Output of a DFT surrogate for materials that may not exist.

CsTlAg2I4 [I222, No. 23]
functional: ML-r²SCAN+rVV10
conduction-band effective mass: 0.78 m_e

Na2AgBiI6 [P1, No. 1]
functional: ML-r²SCAN+rVV10
conduction-band effective mass: 0.85 m_e

Ag3PTe4 [I-42m, No. 121]
functional: ML-r²SCAN
conduction-band effective mass: 0.134 m_e

ZnInVO(PO4)2 [Pnma]
functional: ML-r²SCAN+U
conduction-band effective mass: 8.4 m_e